Neural-network predictions for possibly hypothetical materials:

Calculations on ZrSiSe/1L phosphorene with ML-r2SCAN+rVV10 with HSE06 band edges (remark: this method failed a lab check) yield a Φ_Bn of 0.9 eV. With ML-r2SCAN+rVV10 with HSE06 band edges, we obtain for Pt₃Sn(111)/1L InSe (remark: this method failed a lab check) a Φ_Bn of 0.6 eV. With ML-r2SCAN+rVV10 with HSE06 band edges, we obtain for TiN(110)/1L PtSe₂ (remark: this method failed a lab check) a Φ_Bn of 0.8 eV. With ML-r2SCAN+rVV10 with HSE06 band edges, we obtain for Cd(0001)/1L MoSSe (Se side down) (remark: this method failed a lab check) a Φ_Bn of 0.5 eV. Calculations on TiS₂/1L ZrNCl with ML-r2SCAN+rVV10 with HSE06 band edges (remark: this method failed a lab check) yield a Φ_Bn of 1.4 eV. With ML-r2SCAN+rVV10 with HSE06 band edges, we obtain for HfTe₂/1L GeS (remark: this method failed a lab check) a Φ_Bn of 1.7 eV. With ML-r2SCAN+rVV10 with HSE06 band edges, we obtain for Cr(110)/1L Bi₂Se₃ (remark: this method failed a lab check) a Φ_Bn of -0.5 eV. With ML-r2SCAN+rVV10 with HSE06 band edges, we obtain for monolayer phosphorene on Pd(110) (remark: this method failed a lab check) a Φ_Bn of 0.6 eV. With ML-r2SCAN+rVV10 with HSE06 band edges, we obtain for monolayer SnO on graphite (remark: this method failed a lab check) a Φ_Bn of 2.4 eV. Calculations on Ir(110)/1L phosphorene with ML-r2SCAN+rVV10 with HSE06 band edges (remark: this method failed a lab check) yield a Φ_Bn of 0.5 eV. Calculations on Ag(100)/1L WS₂ with ML-r2SCAN+rVV10 with HSE06 band edges (remark: this method failed a lab check) yield a Φ_Bn of 0.5 eV. With ML-r2SCAN+rVV10 with HSE06 band edges, we obtain for Ag(110)/1L MoTe₂ (remark: this method failed a lab check) a Φ_Bn of 0.4 eV.